- (01-12) K₂CdGeBr₆ surface (R3, rhombohedral): ML-r2SCAN+rVV10 surface energy σ 0.23 J m-2
- ordered Ba₁.₅Ca₀.₅Mg (P4mm, tetragonal): ML-r2SCAN+rVV10 estimated E_gap 0.00 eV